Surrogate-model predictions

## tetragonal Sn(110) grown on tetragonal LuPO4(100)
ML-r2SCAN+rVV10 results
remark: this method failed a lab check: work of separation
work of separation W_sep: 0.44 J/m²

## orthorhombic HfSi2(021) grown on tetragonal BaTe3(101)
ML-r2SCAN+rVV10 results
remark: this method failed a lab check: work of separation
work of separation W_sep: 0.94 J/m²

## cubic MgAu(110) grown on monoclinic LaTaO4(100)
ML-r2SCAN+rVV10 results
remark: this method failed a lab check: work of separation
work of separation W_sep: 1.09 J/m²

## hexagonal Zn(0001) grown on orthorhombic MoO3(100)
ML-r2SCAN+rVV10 results
remark: this method failed a lab check: work of separation
work of separation W_sep: 0.73 J/m²

## orthorhombic antiperovskite Sr3SiO(100) grown on orthorhombic ScAlO3(100)
ML-r2SCAN+rVV10 results
work of separation W_sep: 1.2 J/m²

## tetragonal NbTe4(111) grown on L12 HfIr3(111)
ML-r2SCAN+rVV10 results
work of separation W_sep: 2.51 J/m²

## tetragonal AgYTe2(100) grown on rhombohedral CuInO2(11-20)
ML-r2SCAN+rVV10 results
work of separation W_sep: 1.06 J/m²

## cubic ThN(111) grown on rhombohedral Al6Ge5(10-11)
ML-r2SCAN+rVV10 results
remark: this method failed a lab check: work of separation
work of separation W_sep: 2.9 J/m²

## MAX-phase Zr2InN(0001) grown on orthorhombic AlO2H(100)
ML-r2SCAN+rVV10 results
remark: this method failed a lab check: work of separation
work of separation W_sep: 0.81 J/m²

## Pm-3n Cr3Si(100) on Fm-3m CoSi2(111)
ML-r2SCAN+rVV10 results
work of separation W_sep: 4.06 J/m²

## P3112 V6C5(0001) on Pnma Ni3B(010)
ML-r2SCAN+rVV10 results
work of separation W_sep: 5.68 J/m²

## trigonal Co2AlSi2(0001) grown on cubic CdTe(100)
ML-r2SCAN+rVV10 results
remark: this method failed a lab check: work of separation
work of separation W_sep: 0.62 J/m²

## Fd-3m Fe3O4(100) on P4/nmm LaCuOS(102)
ML-r2SCAN+rVV10 results
remark: this method failed a lab check: work of separation
work of separation W_sep: 1.3 J/m²

## P63/mcm Y5Si3(0001) on F-43m AlSb(111)B
ML-r2SCAN+rVV10 results
remark: this method failed a lab check: work of separation
work of separation W_sep: 2 J/m²

## tetragonal Nb5Te4(110) grown on cubic NaCl(100)
ML-r2SCAN+rVV10 results
remark: this method failed a lab check: work of separation
work of separation W_sep: 0.19 J/m²

## Be(0001) coating on WSi2(001)
ML-r2SCAN+rVV10 results
remark: this method has passed no lab check, and failed one on pairs that react
work of separation W_sep: 2.46 J/m²

## CrB-type TaB(111) grown on monoclinic NbSb2(10-1)
ML-r2SCAN+rVV10 results
work of separation W_sep: 1.99 J/m²

## P63/mmc Be(0001) on P-3m1 La2O3(01-11)
ML-r2SCAN+rVV10 results
remark: this method failed a lab check: work of separation
work of separation W_sep: 1.39 J/m²

## P4/mmm CoPt(101) on Pmc21 AlInN2(010) [wurtzite (10-10)]
ML-r2SCAN+rVV10 results
remark: this method failed a lab check: work of separation
work of separation W_sep: 1.94 J/m²

## cubic ZrMo2(100) grown on orthorhombic Rb2S3(010)
ML-r2SCAN+rVV10 results
remark: this method failed a lab check: work of separation
work of separation W_sep: 3.32 J/m²

## trigonal SnS2(0001) grown on zircon-type CaCrO4(100)
ML-r2SCAN+rVV10 results
work of separation W_sep: 0.27 J/m²

## orthorhombic Sr2Nb2O7(010) grown on cubic KZnF3(100)
ML-r2SCAN+rVV10 results
work of separation W_sep: 0.95 J/m²

## hexagonal Zr5Ge3(0001) grown on cubic Ir(111)
ML-r2SCAN+rVV10 results
work of separation W_sep: 4.35 J/m²

## P42/mnm V8N(100) on Cmcm YGe3(010)
ML-r2SCAN+rVV10 results
work of separation W_sep: 4.31 J/m²

## Cmc21 Zn2PN3(100) on R-3m MgCN2(01-12)
ML-r2SCAN+rVV10 results
work of separation W_sep: 0.6 J/m²

## rhombohedral KSmS2(10-14) grown on cubic PbTiO3(110)
ML-r2SCAN+rVV10 results
work of separation W_sep: 0.94 J/m²

## Pm-3m SrTiO3(100) on Imma Zn2SnO4(001) [spinel (100)]
ML-r2SCAN+rVV10 results
work of separation W_sep: 1.52 J/m²

## tetragonal Ta3B2(100) grown on hexagonal Ti2InN(0001)
ML-r2SCAN+rVV10 results
work of separation W_sep: 4.77 J/m²

## hexagonal PtSn(10-10) grown on anti-ThCr2Si2-type Gd2BiO2(101)
ML-r2SCAN+rVV10 results
work of separation W_sep: 1.1 J/m²

## fcc Pt(110) grown on rhombohedral HgIn(10-14)
ML-r2SCAN+rVV10 results
work of separation W_sep: 3.36 J/m²

## tetragonal FePt(001) grown on orthorhombic BaTiO3(100)
ML-r2SCAN+rVV10 results
remark: this method failed a lab check: work of separation
work of separation W_sep: 3.35 J/m²

## orthorhombic PdSe2(001) grown on orthorhombic SrZrO3(101)
ML-r2SCAN+rVV10 results
work of separation W_sep: 0.63 J/m²